A fitted model's guesses for real and hypothetical materials.

Crystal, Method, Remark, Young's modulus [GPa]
a-(HfO2)0.589(SiO2)0.358(Lu2O3)0.053, ML-r²SCAN+rVV10, a learned potential made the glass, 110
amorphous Ta58Zr19La16Te7 oxide, ML-r²SCAN+rVV10, a learned potential made the glass, 92
amorphous Co40Hf25Zr21Si14 alloy (at.%), ML-DFT (r2SCAN), a learned potential made the glass; the modulus is about 15% above a fully relaxed glass's, 122
a-Sn0.54La0.46O1.517N0.169, ML-r²SCAN+rVV10, a learned potential made the glass, 94
a-(SnO2)0.621(Al2O3)0.221(Nb2O5)0.097(Ga2O3)0.062, ML-r²SCAN+rVV10, a learned potential made the glass, 133
a-Si0.83B0.17O0.841N0.716, ML-r²SCAN+rVV10, a learned potential made the glass, 135
a-(In2O3)0.246(SnO2)0.462(Al2O3)0.154(Ga2O3)0.138, ML-r²SCAN+rVV10, a learned potential made the glass, 123
a-Si12Te18Se70 (at.%), ML-r²SCAN+rVV10, a learned potential made the glass, 13.6
a-(GeO2)0.411(ZnO)0.324(WO3)0.184(Al2O3)0.081, ML-r²SCAN+rVV10, a learned potential made the glass, 66
amorphous Fe76B19C5 alloy (at.%), ML-DFT (r2SCAN), a learned potential made the glass; the modulus is about 15% above a fully relaxed glass's, 181
amorphous Co51Fe31B7W11, ML-DFT (r2SCAN), a learned potential made the glass; the modulus is about 15% above a fully relaxed glass's, 169
amorphous N77Cu16B7, ML-DFT (r2SCAN), a learned potential made the glass; the modulus is about 15% above a fully relaxed glass's, 45.7